Within ML-r2SCAN meta-GGA, LiTaMnH6 (lithium tantalum manganese hydride) (space group F-43m) is found to have a predicted VBM–CBM gap of 0.00 eV. The (102) facet of Hf4Sc2MnN7 (hafnium scandium manganese nitride) (space group Pnma) was studied in ML-r2SCAN meta-GGA, where its work function equals 2.73 eV. Within ML-r2SCAN meta-GGA, Ba6Ga3Mg3Pd9Zn8 (space group P-3m1) (remark: without LO-TO splitting) is found to have a highest optical phonon frequency at Γ of 241 1/cm. Within ML-r2SCAN meta-GGA, a-Ta23.3Zr6.2O70.5 (remark: a learned potential made the glass) is found to have a static relative permittivity of 19.8. Within ML-HSE06 hybrid DFT, N on O's site in NaNb3O8 (space group Pmmn) (remark: further charges may be stable) is found to have a transition level ε(0/-1) measured from the VBM of 1.53 eV. a CaLu electrode on amorphous ZrO2 was studied in ML-r2SCAN meta-GGA (remark: a learned potential made the glass), where its work of separation with slabs frozen at the interface geometry equals 4.10 J m⁻². RhPb2 on top of Ge(110) was studied in ML-r2SCAN meta-GGA, where its interfacial energy γ equals 0.43 J m⁻². Within ML-r2SCAN meta-GGA, Ba3In2Pd12Sn3Sr6Zn12 (space group Cmcm) is found to have a K0 of 60 GPa. Within ML-r²SCAN+rVV10, the (112) surface of ScNiZn2 (space group Cmcm) is found to have a work function of 4.10 eV. a-Ge27.9Bi6.5O65.6 was studied in ML-r2SCAN meta-GGA (remark: a learned potential made the glass), where its static relative permittivity equals 8.4. Within ML-r2SCAN meta-GGA, a CaIn electrode on amorphous HfSiO4 (remark: a learned potential made the glass; this method failed a lab check) is found to have an effective work function (EWF) of 3.68 eV. Within ML-HSE06 + spin-orbit coupling, the junction between In0.25Ga0.75As0.4375P0.5625 and AlAs0.9375Sb0.0625, (001) orientation, at the in-plane lattice constant of GaAs (remark: this method failed a lab check) is found to have a VBO (In0.25Ga0.75As0.4375P0.5625 − AlAs0.9375Sb0.0625) of 0.17 eV. Au2BrClRb4 (space group P2/m) was studied in ML-HSE06 hybrid DFT, where its predicted VBM–CBM gap equals 3.33 eV. Within ML-r²SCAN with HSE06's shift, a-Sr45P2.9O52.2 (remark: a learned potential made the glass; this method failed a lab check) is found to have a predicted Tauc optical gap of 3.71 eV. the junction between Ge and Si0.375Ge0.59375Sn0.03125, (110) orientation, at the in-plane lattice constant of Si was studied in ML-HSE06 + spin-orbit coupling (remark: this method failed a lab check), where its VBO (Ge − Si0.375Ge0.59375Sn0.03125) equals 0.33 eV. A neutral O vacancy in LiCeOSe (space group P4/nmm) (O-rich) was studied in ML-r2SCAN meta-GGA, where its formation energy equals 6.64 eV.